| Formula | Symmetry | Case | Functional | Remark | Result |
|---|---|---|---|---|---|
| CaMnCoGe2 | Cmme, #67 | - | ML-r2SCAN meta-GGA | - | bulk modulus 76 GPa |
| Ba5Pa3O12 | P-62m, #189 | - | ML-r2SCAN meta-GGA | - | formation energy -3.49 eV per atom |
| ZrC on a Ge(110) substrate | - | - | ML-r2SCAN meta-GGA | - | interface energy 0.53 J/m² |
| Ca2LuBiO6 | R-3, #148 | - | ML-DD-r²SCANH with spin-orbit coupling | - | predicted band gap 4.58 eV |
| HoMoC2 | Pnma, #62 | - | ML-DFT (PBEsol) | - | shear modulus 117 GPa |
| CaSrMnO4 | I4mm, #107 | - | ML-r²SCAN+U | - | bulk modulus 148 GPa |
| TlCa5Co2(SeO3)8 | C2 | - | ML-r²SCAN+U | - | hole mass 19.4 m_e |
| SbSnBS4 | P21 | - | ML-HSE06 hybrid DFT | - | predicted band gap 2.27 eV |
| Sn10H6Cl2O2 | P21/c, #14 | - | ML-r²SCAN+rVV10 | - | predicted band gap 0.64 eV |
| MgPaIO6 | P21212 | Pa on I's site | ML-r²SCAN+rVV10 with HSE06 band edges | further charges may be stable | transition level above valence band (+1/0) 0.96 eV |
| YScN2 | R-3m, #166 | - | ML-r²SCAN+rVV10 | - | predicted band gap 0.37 eV |
| Cs2NpSe3 | Cmcm, #63 | - | ML-r²SCAN+rVV10 | - | hole mass 2.38 m_e |
| MoB2O6 | Cm, #8 | - | ML-r²SCAN, without spin-orbit coupling, over all directions | - | electron effective mass 4.2 electron masses |
| SrLaNiRuO6 | Pc, #7 | calculated at 300 K | ML-r2SCAN meta-GGA | - | isotopically pure lattice thermal conductivity 4.0 W/(m K) |
| MgIn2SnAs4 | I-42m, #121 | interstitial hydrogen atom | an ML model of the study of a defect (r²SCAN+rVV10, against HSE06's band edges, with one trapped carrier's self-interaction removed) | further charges may be stable | defect's formation energy in mid-gap, under the growth that favours it 1.35 eV |
| Ag2SnTe2S(100) slab | Cmc21, #36 | from the bulk band edges | ML-r²SCAN+rVV10 | - | ionization energy 5.06 eV |
| Cd3Te2Se | Cmc21, #36 | - | ML-HSE06 hybrid DFT | - | predicted band gap 1.56 eV |
| Rh3AlO6 | P-1, #2 | Al/Rh site exchange, charge: 0 | ML-r2SCAN meta-GGA | - | energy to exchange two nearby atoms 0.39 eV |
| LaNi2(111) [Fd-3m]/MoO2(10-1) [P21/c] | - | - | ML-r²SCAN+rVV10 | this method failed a lab check | work of separation 2.65 J/m² |
| Pd | Fm-3m | dilute Sc solute | ML-r2SCAN meta-GGA | - | heat of solution from its element -3.69 eV |
| MoTe2(001) [P21/m] on a MnTe(11-20) [P63/mmc] substrate | - | - | ML-r²SCAN+rVV10 with HSE06 band edges | this method failed a lab check | electron barrier 0.76 eV |
| TiCu3 | Pm-3m, #221 | migration of the copper vacancy, path: the easiest | ML-r²SCAN on a learned potential's paths | - | migration barrier 0.60 eV |
| HfGa4Si2PtO14 | Pna21 | - | ML-r2SCAN meta-GGA | - | static dielectric constant 11.0 |
| Cr2Pt8P | P4/mmm, #123 | - | ML-r2SCAN meta-GGA | - | shear modulus 82 GPa |
| PbSc16Te7S16 | Cmm2, #35 | - | ML-r2SCAN meta-GGA | - | electronic permittivity by r2SCAN 8.2 |
| HfSi on an AlN(0001) substrate | - | - | ML-r2SCAN meta-GGA | - | interface energy 2.26 J/m² |
| Ag2MoO4(110) [Fd-3m] on a SiO2(10-10) [P3221] substrate | - | - | ML-r²SCAN+rVV10 with HSE06 band edges | - | valence offset (film less substrate) 2.35 eV |
| V4Os2P | Pmna, #53 | - | ML-r2SCAN meta-GGA | - | formation energy -0.52 eV per atom |
| Y7Mg7ZrB8C4 | P3m1, #156 | - | ML-r2SCAN meta-GGA | - | formation energy -0.47 eV per atom |
| NaAuCl4 | Cmc21 | (100) surface, from the bulk band edges | ML-r²SCAN+rVV10 | - | ionization energy 7.54 eV |
| Sc5ZrGa6 | Cmmm, #65 | migration of the zirconium vacancy, path: the easiest | ML-r²SCAN on a learned potential's paths | - | migration barrier 1.70 eV |
| tetragonal Sr2CaWO6 | - | calculated at 300 K | ML-r2SCAN meta-GGA | - | isotopically pure lattice thermal conductivity 1.78 W/(m K) |